The following values are all machine-learning estimates of the named functional's results, rather than calculations or measurements. Some random noise has been added.

Next is monolayer MoTe2 containing an added Ta atom on top of the layer and an extra Nb atom on the monolayer as nearest neighbours (remark: all defects neutral), where ML-HSE06 puts the pairwise binding energy at 0.8 eV.
Going by ML-HSE06, the defect-defect binding energy for interstitial Pt and a single Sn atom replacing Si in adjacent positions in the SiC (F-43m) lattice (remark: all defects neutral) should be about 0.3 eV.
Property: work of separation; system: the W(110)/Pd2Si(0001) (Fe2P structure) interface after the addition of 5.5 atoms/nm² of N (remark: not checked against measurements); ML-r2SCAN value: about 2.11 J/m².
The solute segregation energy (energy with the dopant at its preferred interface site less that with it in the semiconductor) that ML-r2SCAN assigns to an interface between Sr and SiGe(001) containing a substitutional B atom (remark: an idealized interface) is -0.4 eV.
With ML-r2SCAN, the separation energy per unit area (after relaxation, impurity kept on the side that minimizes the energy) for Ni(001) on β-YF3-type YF3(111) with an amount of O equivalent to 0.67 ML between them (remark: not checked against measurements) is about 0.3 J/m2.
For the defect-pair binding energy (all species neutral, positive for attraction) for rutile GeO2 in which a single O vacancy has captured the F_i defect, the ML-HSE06 value is 8.2 eV.
The ML-HSE06 prediction for the pair binding energy (energy of the isolated neutral defects minus that of the neutral pair) of the nearest-neighbour pair of interstitial Sc and Co at a site normally held by In in InGaAs2 is 1.3 eV.
The ML-HSE06 functional places the complex binding energy (sum of the two neutral formation energies minus that of the neutral pair) for Ba substituting for Si directly beside a substitutional As atom in Si at about 2.0 eV.
